Machine-learning estimates, not calculations

crystal	space group	system	method	remark	result
MgO	-	defect pair of Mg-site Ga and vanadium at an interstitial site	surrogate HSE06	-	association energy for Fermi level at the valence band maximum (> 0 is attractive) -1.04 eV
monoclinic ZrO2	P2_1/c	defect pair of O-site P and Cl at an interstitial site	estimated HSE06	shallow levels aren't counted	charge-state transition level (4+/5+) under the CBM 3.45 eV
4H-SiC	P6_3mc	defect pair of C-site B and Si-site S	estimated HSE06	-	association energy for B_C^- + S_Si^0 ⇌ (B_C–S_Si)^- (> 0 is attractive) 1 eV
monoclinic HfO2	P2_1/c	Ru hopping between interstitial positions, 3+ charge state	ML-predicted r2SCAN	-	migration barrier 3.47 eV
hexagonal La2O3	P-3m1	defect pair of La-site Y and Ni at an interstitial site	ML-estimated HSE06	shallow levels aren't counted	charge-state transition level (+/2+) referenced to the VBM 2.29 eV
α-Al2O3	R-3c	B on Al's site next to interstitial H	estimated HSE06	-	association energy for neutral pair from neutral constituents (> 0 is attractive) 1.06 eV
zircon (ZrSiO4)	-	defect pair of Si-site Mo and H at an interstitial site	ML-predicted HSE06	shallow levels aren't counted	acceptor ionization energy (−/0) 4.45 eV
α-quartz SiO2	P3_221	H hopping between interstitial positions, 1- charge state	surrogate r2SCAN	-	migration barrier 0.83 eV
AlN	-	Sc hopping between interstitial positions, 1+ charge state	estimated HSE06	-	migration barrier 1.81 eV
β-Ga2O3	C2/m	B hopping between interstitial positions, 1+ charge state	surrogate HSE06	-	migration barrier 1.39 eV
bixbyite In2O3	Ia-3	Be on In's site next to N on O's site	ML-estimated HSE06	-	association energy for Be_In^- + N_O^3+ ⇌ (Be_In–N_O)^2+ (> 0 is attractive) 2.83 eV
monoclinic ordered Hf0.5Zr0.5O2	Pc	defect pair of Hf-site Ga and Zr-site Zn, chemically ordered alloy	estimated HSE06	-	association energy for Ga_Hf^3- + Zn_Zr^2- ⇌ (Ga_Hf–Zn_Zr)^5- (> 0 is attractive) -0.5 eV